Approximate values from a learned model for materials that may not exist.

CuKTe (C2/m) was studied in ML-r2SCAN+rVV10, where its effective mass of holes equals 0.50 m_e.